Wherever a method is named below, the value is a machine-learned estimate of what it would give, not a calculation or measurement. Some random noise has been added.

For Sc at an interstitial site sitting between the amorphous SiO2 film and the Si(001) surface (remark: an idealized interface; a learned potential made the glass), we find the ML-r2SCAN segregation energy (best interface site versus semiconductor bulk, negative values favour pile-up) to be -2.4 eV.
In this work, the segregation energy (energy change on moving the dopant from inside the semiconductor to its most stable interface site) for an interstitial Al atom at the interface between Pt2Ge and Si(111) (remark: an idealized interface) at the ML-r2SCAN level is -2.8 eV.
With the ML-r2SCAN functional, the dopant segregation energy for substitutional Sn on the Si site located at the Si(001)/amorphous La0.8Si0.2O1.6 boundary (remark: an idealized interface; a learned potential made the glass) works out to 0.1 eV.
For the bulk-to-interface transfer energy (dopant energy at the best interface site minus that in the semiconductor) of B substituting for Si at the interface of Si(001) with an overlayer of YSb (rock salt) (remark: an idealized interface), ML-r2SCAN yields -0.3 eV.
For the As_Ge substitutional defect at the interface of Ge(110) with an overlayer of V3Si (remark: an idealized interface), we find the ML-r2SCAN segregation energy (final minus initial energy as the dopant leaves the semiconductor interior for the best interface site) to be -1.83 eV.
Density functional theory with ML-r2SCAN puts the dopant segregation energy (best interface site relative to the semiconductor interior, negative if the interface is preferred) for S at a site normally held by Si where ScGa2 meets Si(001) (remark: an idealized interface) at -2.8 eV.
Estimated bulk-to-interface transfer energy (dopant energy at the best interface site minus that in the semiconductor) for interstitial Na at the boundary between Ge(111) and a film of PdGe (MnP type) (remark: an idealized interface) (ML-r2SCAN): -1.5 eV.
Based on ML-r2SCAN, the segregation energy (dopant energy at the best interface site minus that inside the semiconductor) for B at a site normally held by Si at the interface of Zn (hcp) on SiGe(110) (remark: an idealized interface) is estimated at -0.4 eV.
In ML-r2SCAN, the segregation energy (negative when the best interface site is more stable than a site inside the semiconductor) associated with the HfB2 (AlB2 type)/Si(001) heterointerface hosting Cu at an interstitial site (remark: an idealized interface) is about -1.36 eV.
If ML-r2SCAN is used for the amorphous Ta0.9Nb0.1O2.5/Si(001) heterointerface hosting Se at a site normally held by Si (remark: an idealized interface; a learned potential made the glass), the resulting minimum segregation energy (interface minus semiconductor interior, at the most favourable site) is -1.3 eV.
Next is C at an interstitial site at the Si(111) face beneath a layer of BaGe (relaxed from COD 2311050) (remark: an idealized interface), where ML-r2SCAN puts the interfacial dopant segregation energy at -1.79 eV.
In the ML-r2SCAN description of B substituting for Si at the interface of Li (bcc) on SiGe(001) (remark: an idealized interface), the interfacial segregation energy (energy at the preferred interface site, taking the semiconductor interior as zero) is -0.8 eV.
We report the ML-r2SCAN interfacial dopant segregation energy for an interstitial O atom at the amorphous Y0.6B0.4O1.5/Si(001) interface (remark: an idealized interface; a learned potential made the glass) as -1.0 eV.
The segregation energy (negative when the best interface site is more stable than a site inside the semiconductor) obtained with ML-r2SCAN for a single P atom replacing Si at the PdGa (relaxed from COD 8103055)/Si(110) interface (remark: an idealized interface) is -1.0 eV.
